Compound & Symmetry & Case & Functional & VBM depth below vacuum [eV] \\
\hline
SrNi(CBr)4·5H2O & C2/m & (11-2) surface, from the bulk band edges & ML-DFT-HSE06 & 7.1 \\
Cs2Sr2Bi2O & P-1 & (001) surface, from the bulk band edges & ML-r²SCAN+rVV10 & 1.9 \\
zinc disulfide (ZnS2) & Pa-3 & (100) surface, from the bulk band edges & ML-DFT-HSE06 & 5.6 \\
TiBa2SiP4 & F222 & (011) surface, from the bulk band edges & ML-DFT-HSE06 & 4.2 \\
Pb2ZrTiO6 & Cc & (13-3) surface, from the bulk band edges & ML-DFT-HSE06 & 6.3 \\
Ag2BiGaS4 & Pmn21 & (010) surface, from the bulk band edges & ML-DFT-HSE06 & 6.1 \\
WZn2O5 & P-1 & (001) surface, from the bulk band edges & ML-DFT-HSE06 & 8.5 \\
K2SiF6 & Fmmm & (013) surface, from the bulk band edges & ML-DFT-HSE06 & 9.9 \\
Ga4Ba3O9 & P-1 & (001) surface, from the bulk band edges & ML-DFT-r2SCAN & 5.6 \\
Ta2CaF12 & R-3 & (0001) surface, from the bulk band edges & ML-r²SCAN+rVV10 & 10.8 \\
Ca3GeN3 & R-3 & (21-31) surface, from the bulk band edges & ML-DFT-HSE06 & 3.1 \\
Al35O3N33 & P3m1 & (11-20) surface, from the bulk band edges & ML-DFT-HSE06 & 6.2 \\
NaYbP2O7 & P21/c & (100) surface, from the bulk band edges & ML-DFT-HSE06 & 8.2 \\
ordered ZnTe0.2Se0.8 & I-4m2 & (1110) surface, from the bulk band edges & ML-DFT-r2SCAN & 5.6 \\
Ga3Sr3SbSi2O14 & P321 & (10-10) surface, from the bulk band edges & ML-DFT-r2SCAN & 7.5 \\
orthorhombic yttrium indium oxide & - & (10-1) surface, from the bulk band edges & ML-DFT-HSE06 & 6.9 \\
Sr2AsH & P21/c & (102) surface, from the bulk band edges & ML-DFT-HSE06 & 3.7 \\
La2Ba3O6 & I4/mmm & (001) surface, from the bulk band edges & ML-DFT-r2SCAN & 4.1 \\
Ni2CaO3 & Pmmn & (110) surface, from the bulk band edges & ML-DFT-r2SCAN & 4.2 \\
ScCuS2 & C2/m & (010) surface, from the bulk band edges & ML-DFT-r2SCAN & 5.1 \\
MnMg3O4 & Pmmm & (001) surface, from the bulk band edges & ML-r²SCAN+U & 3.9 \\
Ba3Fe2WO9 & P63mc & (0001) surface, from the bulk band edges & ML-r²SCAN+U & 4.5 \\
lithium antimonate (LiSbO3) & P21/c & (001) surface, from the bulk band edges & ML-DFT-HSE06 & 9.1 \\
ScLaSr2O5 & P1 & (01-1) surface, from the bulk band edges & ML-r²SCAN+rVV10 & 4.5 \\
BiAgSeTe & Cc & (010) surface, from the bulk band edges & ML-DFT-HSE06 & 5.2 \\
Ag2PoSiSe4 & I-42m & (102) surface, from the bulk band edges & ML-DFT-r2SCAN & 5.4 \\
WCa2K2O6 & C2/m & (20-1) surface, from the bulk band edges & ML-DFT-HSE06 & 4.7 \\
BaAg2SnS4 & C2221 & (010) surface, from the bulk band edges & ML-DFT-HSE06 & 5.2 \\
SnZr2Sr3RaO10 & Pm & (201) surface, from the bulk band edges & ML-DFT-r2SCAN & 5.3 \\
MgSr2AsP & Cmc21 & (010) surface, from the bulk band edges & ML-DFT-HSE06 & 3.2 \\
TiLaClF6 & P63/mmc & (10-11) surface, from the bulk band edges & ML-DFT-r2SCAN & 8.3 \\
PdNi2Gd10Rb2S23 & R3 & (01-12) surface, from the bulk band edges & ML-DFT-r2SCAN & 5.0 \\